Machine-learning estimates for possibly hypothetical materials (not first-principles results).

Calculations on amorphous Al40Ba33N27 oxynitride with 36% N with ML-r2SCAN with HSE06's shift (remark: a learned potential made the glass; this method failed a lab check) yield an estimated Tauc gap of 3.65 eV.